ML estimates for real and hypothetical materials (not calculations):

When the Zn(0001)/Na₂O(110) interface is calculated with ML-r²SCAN+rVV10 with HSE06 band edges, the n-type Schottky barrier height is 0.65 eV.

We ran ML-r²SCAN+rVV10 with HSE06 band edges on the Ag(111)/SnO₂(101) interface and found that its n-type Schottky barrier height is -0.10 eV.

We ran ML-r²SCAN+rVV10 with HSE06 band edges on Cd(0001) on HfGeO4(112) (scheelite structure) and found that its n-type Schottky barrier height is 2.77 eV.

When Pd(111) on Ta3N5(110) (pseudobrookite structure) is calculated with ML-r²SCAN+rVV10 with HSE06 band edges, the n-type Schottky barrier height is 0.81 eV.

We ran ML-r²SCAN+rVV10 with HSE06 band edges on the Bi(0001)/BaO-terminated BaZrO₃(001) interface and found that its n-type Schottky barrier height is 2.84 eV.

We ran ML-r²SCAN+rVV10 with HSE06 band edges on the Ta(110)/Y₂SiO₅(001) interface and found that its n-type Schottky barrier height is 2.47 eV.

When Zr(0001) on CaTiO3(001) (orthorhombic perovskite structure) is calculated with ML-r²SCAN+rVV10 with HSE06 band edges, the n-type Schottky barrier height is -0.01 eV.

When the CoAl(110)/NaTaO₃(010) interface is calculated with ML-r²SCAN+rVV10 with HSE06 band edges, the n-type Schottky barrier height is 0.42 eV.

When the Pb(111)/LiCl(110) interface is calculated with ML-r²SCAN+rVV10 with HSE06 band edges, the n-type Schottky barrier height is 3.78 eV.

When the Rh(111)/Sb₂O₃(100) interface is calculated with ML-r²SCAN+rVV10 with HSE06 band edges, the n-type Schottky barrier height is 1.46 eV.

When the Al₃Sc(111)/KTaO₃(110) interface is calculated with ML-r²SCAN+rVV10 with HSE06 band edges, the n-type Schottky barrier height is -0.51 eV.

When the K(110)/corundum-structured In₂O₃(0001) interface is calculated with ML-r²SCAN+rVV10 with HSE06 band edges, the n-type Schottky barrier height is -0.74 eV.

When Al(111) on ZrO2(100) (polar orthorhombic hafnia structure) is calculated with ML-r²SCAN+rVV10 with HSE06 band edges, the n-type Schottky barrier height is 1.12 eV.

We ran ML-r²SCAN+rVV10 with HSE06 band edges on the Cu₃Au(111)/Hf-terminated SrHfO₃(010) interface and found that its n-type Schottky barrier height is 2.70 eV.

When the Ba(110)/Cu₂O(111) interface is calculated with ML-r²SCAN+rVV10 with HSE06 band edges, the n-type Schottky barrier height is 0.52 eV.

When the Cd(0001)/rutile-structured GeO₂(110) interface is calculated with ML-r²SCAN+rVV10 with HSE06 band edges, the n-type Schottky barrier height is 0.22 eV.